Machine-learning estimates, not calculations

formula	space group	system	method	result
3C-SiC	-	1NN complex of Zn on the C sublattice with Bi at a site normally held by C	surrogate HSE06	charge-conserving binding energy for Bi_C(+1) + Zn_C(0) → Bi_C–Zn_C(+1) 0.89 eV
α-quartz SiO2	P3221	Ge on Si's site next to interstitial vanadium (V, which isn't a vacancy)	surrogate hybrid DFT (HSE06)	E_bind for neutral defects (> 0 is attractive) 1.18 eV
monoclinic ZrO2	P21/c	Ba_Zr-Ti_Zr complex	surrogate HSE06	binding energy of the -3 complex 0 eV
fluorite CaF2	-	K at a site normally held by Ca with the Zn_Ca substitutional defect as its nearest neighbour	surrogate HSE06	fixed-charge binding energy (q = +1) 0.8 eV
BN	F-43m	Na on B's site next to interstitial Cl	ML-estimated HSE06	binding energy in the neutral charge state 4.77 eV
beta-Si3N4	P63/m	one C atom in place of a host Si atom in the first coordination shell of Ta on the Si sublattice	estimated HSE06	binding energy (positive if they attract) (between neutral defects) 1.39 eV
InGaZnO4	P2/m	La_Ga substitutional defect paired with Nb on the Zn sublattice at nearest-neighbour distance, an ordered alloy	ML-HSE06	neutral complex dissociation energy 0.17 eV
zinc-blende ZnSe	F-43m	Li_Zn-P_Zn complex	estimated HSE06	binding energy (positive if they attract) (Li_Zn(-1) + P_Zn(+1) → Li_Zn–P_Zn(0)) 0.56 eV